Estimated by a model fitted to DFT

We ran ML-estimated hybrid DFT (HSE06) on the complex formed by a substitutional Cd atom and a substitutional N atom (CdC–NC) in diamond (C) (remark: shallow levels aren't counted) and found that its (-1/0) level's depth below the conduction band minimum is 3.39 eV.

When C on O's site next to Ga on Sn's site in rutile SnO2 (P42/mnm) is calculated with estimated hybrid DFT (HSE06) (remark: shallow levels aren't counted), the (+3/+5) level relative to the valence band maximum is 1.56 eV.

We ran ML-predicted hybrid DFT (HSE06) on the complex formed by Si replacing Ga and a vacancy on the Ga sublattice (SiGa–VGa) in wurtzite GaN and found that its Eb (Si_Ga[+1] + V_Ga[-2] → (Si_Ga–V_Ga)[-1], positive = bound) is 1.23 eV.

We ran ML-estimated hybrid DFT (HSE06) on Nb on Al's site next to Y on Al's site in α-Al2O3 (R-3c) (remark: shallow levels aren't counted) and found that its (+1/+2) level relative to the valence band maximum is 3.78 eV.

When the complex formed by F replacing Se and Co in an interstitial position (F_Se–Co_i) in cubic ZnSe is calculated with ML-estimated hybrid DFT (HSE06), the Eb (EF = Ev + Eg/2, positive = bound) is -0.05 eV.

When the complex formed by Mo replacing Ga and Si replacing Ga (MoGa–SiGa) in monoclinic Ga2O3 is calculated with ML-hybrid DFT (HSE06) (remark: shallow levels aren't counted), the (+2/+3) level relative to the valence band maximum is 1.78 eV.

When the complex formed by Ag replacing Ti and Si replacing Ti (AgTi–SiTi) in rutile TiO2 is calculated with ML-predicted hybrid DFT (HSE06), the Eb (Ag_Ti[-3] + Si_Ti[0] → (Ag_Ti–Si_Ti)[-3], positive = bound) is 0.25 eV.

We ran estimated hybrid DFT (HSE06) on C on O's site next to I on O's site in wurtzite ZnO (P63mc) and found that its Eb (C_O[-1] + I_O[+1] → (C_O–I_O)[0], positive = bound) is 0.89 eV.

When the complex formed by Ga replacing P and N replacing P (GaP–NP) in cubic InP (F-43m, #216) is calculated with surrogate hybrid DFT (HSE06), the Eb (Ga_P[-2] + N_P[0] → (Ga_P–N_P)[-2], positive = bound) is 0.19 eV.

We ran ML-predicted hybrid DFT (HSE06) on the complex formed by Ga replacing Zr and an O interstitial (Ga_Zr–O_i) in monoclinic ZrO2 (P21/c, #14) (remark: shallow levels aren't counted) and found that its (-3/-1) level relative to the valence band maximum is 2.7 eV.

We ran ML-predicted hybrid DFT (HSE06) on the complex formed by O replacing N and P replacing N (ON–PN) in h-BN (P63/mmc, #194) and found that its Eb (n-type limit, EF = Ec, positive = bound) is 1.75 eV.

We ran surrogate hybrid DFT (HSE06) on the complex formed by a Si-on-N antisite and Sn replacing Si (SiN–SnSi) in beta-Si3N4 (P63/m, #176) and found that its Eb (neutral pair from neutral constituents, positive = bound) is 1.7 eV.

We ran surrogate hybrid DFT (HSE06) on Na on Al's site next to interstitial Mn in rhombohedral LaAlO3 (R-3c) (remark: shallow levels aren't counted) and found that its (-3/-2) level relative to the valence band maximum is 5.29 eV.

When Mg on Hf's site next to interstitial O in monoclinic HfO2 (P21/c) is calculated with ML-predicted hybrid DFT (HSE06) (remark: shallow levels aren't counted), the (-4/-2) level relative to the valence band maximum is 3.04 eV.

We ran ML-estimated hybrid DFT (HSE06) on the complex formed by a substitutional Mg atom and a substitutional O atom (MgSi–OSi) in diamond cubic Si and found that its Eb (Mg_Si[-1] + O_Si[+1] → (Mg_Si–O_Si)[0], positive = bound) is 3.2 eV.

We ran ML-estimated hybrid DFT (HSE06) on the complex formed by B replacing C and F in an interstitial position (B_C–F_i) in 4H-SiC and found that its Eb (B_C[-1] + F_i[+1] → (B_C–F_i)[0], positive = bound) is 1.9 eV.